Surrogate-model predictions

Cl on the C site paired with a Zn atom occupying a C site in 4H-SiC (P63mc) was studied in estimated HSE06 (remark: shallow levels aren't counted), where its CBM-referenced depth of ε(0/-1) equals 0.4 eV.
Within ML-HSE06, the Mg_Hf-Cu_i complex in HfO2 (Pca21) (remark: shallow levels aren't counted) is found to have a CBM-referenced depth of ε(0/-1) of 3.12 eV.
Within ML-HSE06, the V_Si-Na_i pair in α-quartz SiO2 (remark: shallow levels aren't counted) is found to have a ε(-2/-3) measured down from the conduction band edge of 2.82 eV.
A nearest-neighbor pair of a Co_i interstitial and palladium replacing a silicon atom in diamond cubic Si (Fd-3m) was studied in ML-estimated HSE06 (remark: shallow levels aren't counted), where its energy of the +1/0 transition below the conduction band bottom equals 0.66 eV.
Within estimated HSE06, one N atom in an interstitial position with the P_Hf substitutional defect as its nearest neighbour in HfZrO4 (Pc) (an ordered alloy) (remark: shallow levels aren't counted) is found to have a +5/+4 level below the conduction band minimum of 5.06 eV.